* In0.4375Al0.5625As/Cd0.125Mg0.875Te on Zn0.5Cd0.5Te(110): ML-HSE06 + SOC (remark: this method failed a lab check) electron barrier from In0.4375Al0.5625As into Cd0.125Mg0.875Te 1.45 eV
* Ga0.125In0.875As/MgTe0.25S0.75 heterostructure on a (001) GaAs substrate: ML-HSE06 + SOC (remark: this method failed a lab check) electron barrier from In0.875Ga0.125As into MgS0.75Te0.25 1.16 eV